ML-r2SCAN+rVV10 gives Tl2TeI4 (space group Imm2) a heat of formation of -0.4 eV atom⁻¹.
ML-DFT-r2SCAN gives CaYRu (space group P6_3/m) a heat of formation of -0.1 eV atom⁻¹.
ML-DFT-r2SCAN predicts that CaIr3Ga2 (space group P6/mmm) has a heat of formation of -0.6 eV atom⁻¹.
ML-r2SCAN+U gives Mn2CrTi2O8 (space group P1) a heat of formation of -2.7 eV atom⁻¹.